Estimates, from a fitted model

Columns: ML-estimated average atomic volume [Å³]; ML-estimated total thermal conductivity [W m⁻¹ K⁻¹]; ML-estimated formation enthalpy [eV per atom]; ML-estimated polycrystalline Young's modulus [GPa]; ML-estimated Debye temperature [K]
Li$_{2}$Rh$_{3}$B: 12.41 37.5 -0.34 150 341
CuH$_{6}$ON$_{2}$: 8.81 2.09 -0.42 27 333
TaZnH$_{6}$C$_{6}$N$_{2}$O$_{4}$: 11.67 1.82 -0.67 29 279
SrSi$_{3}$SnO$_{9}$: 13.19 2.71 -2.97 150 540
B$_{3}$S$_{1.75}$Se$_{0.25}$F$_{5}$: 15.94 2.26 -2.18 14 205
Tl$_{0.8836}$Cu$_{0.0564}$Mo$_{3}$Se$_{3}$: 22.5 1.38 -0.48 47 181
W2Ga2C: 14.27 19.7 -0.10 240 343
LiCd$_{7}$P$_{5}$: 22.0 2.40 -0.29 69 250
Nd$_{3}$Ge$_{13}$Rh$_{4}$ [No. 223]: 18.50 9.8 -0.62 130 308
Bi2Ge0.59O5Si0.41: 14.16 1.30 -1.74 100 304
DyNdS2: 22.0 28.4 -2.27 110 258
Rb$_{2}$Te$_{3}$Mo$_{3}$O$_{16}$: 15.56 1.26 -1.73 57 269
GdFe$_{2}$Pd$_{20}$: 15.06 32.1 -0.19 160 280
Ba$_{3}$NiPtO$_{6}$: 15.31 1.55 -2.16 130 311
Y$_{4}$InSbS$_{9}$: 22.4 0.84 -1.72 76 292
Na3Co2SbSe6 [C2/m]: 23.8 0.88 -0.68 36 199
CsBr$_{0.9}$I$_{0.1}$: 41.0 0.73 -2.08 20 142
Na2Sr6Cr2N8O: 16.21 2.13 -1.13 100 361
Ba$_{0.3}$Sr$_{0.7}$MgF$_{4}$: 13.74 1.84 -4.03 80 390
Nb$_{0.96}$Hf$_{0.04}$N$_{0.98}$: 10.61 39.5 -1.18 400 457
Cr$_{2}$V$_{4}$Li$_{6}$FO$_{14}$: 10.25 2.12 -2.52 130 557
Ga$_{2}$SiO$_{5}$: 11.00 6.5 -2.61 200 603
Sn5O2I6: 33.2 0.52 -0.78 24 127
Mn$_{40}$Co$_{40}$Ge$_{10}$Pd$_{10}$: 12.78 16.7 -0.24 190 378